To the reader: each result here is what a machine-learned model estimates the named functional would give, not a calculation or measurement. Some random noise has been added.

For the B interstitial located at the Si(111)/LaGe (relaxed from COD 7222537) boundary (remark: an idealized interface), the segregation energy per atom (most stable interface position minus a position inside the semiconductor) expected from surrogate r2SCAN is -2.8 eV.
Based on surrogate r2SCAN, the dopant segregation energy for interstitial Ag placed at the Cu (fcc)-on-Si(111) interface (remark: an idealized interface) is estimated at -0.1 eV.
In surrogate r2SCAN, the segregation energy (best interface site versus semiconductor bulk, negative values favour pile-up) associated with the P_Si substitutional defect sitting between the Ni2In3 film and the Si(001) surface (remark: an idealized interface) is about -0.9 eV.
Entry for Zr5Ge3 (Mn5Si3 type) on Ge(111) with an interstitial Mn atom at the interface (remark: an idealized interface): surrogate r2SCAN segregation energy (dopant energy at the best interface site minus that inside the semiconductor) = -2.9 eV.
Surrogate r2SCAN dopant segregation energy (best interface site relative to the semiconductor interior, negative if the interface is preferred) for one Mg atom in place of a host Si atom where Fe3Si meets Si(111) (remark: an idealized interface): -1.9 eV.
The predicted best-site segregation energy for substitutional Si at the interface of Hf on Ge(001) (remark: an idealized interface), using surrogate r2SCAN, is 0.1 eV.
Note on the Zr interstitial at the boundary between Si(111) and a film of AgZn (remark: an idealized interface): interfacial dopant segregation energy with surrogate r2SCAN is -2.34 eV.
